Estimates, from a fitted model

compound | ML-estimated hardness [gigapascals]
Ba(NSe₃)₂ | 1.22
Ta₂B₂Ir | 21.6
La₂C₂S₇ | 1.86
lanthanum vanadium germanide LaV₉Ge₄ | 7.9
vanadium phosphide V₃P | 11.9
niobium fluoride Nb₀.₉₄₁₆F₀.₀₅₈₄ | 2.39
SbF9Ge3 | 2.53
Sr₂GeTe₂Se₂ | 1.92
Tl₉SbSe₆ | 0.76
niobium bismuth sulfide Nb₃Bi₂S₆ | 3.17
thulium platinum oxide Tm₂Pt₂O₇ | 12.3
Ti0.09V0.91C | 32.4
CeCu₂.₂Si₀.₇₁Pb₁.₂₉ (I4/mmm) | 3.53
Tb₀.₈Yb₀.₂BO₃ | 10.7
manganese copper silicide MnCu₂Si | 4.29
Er₆AsS₂ | 3.54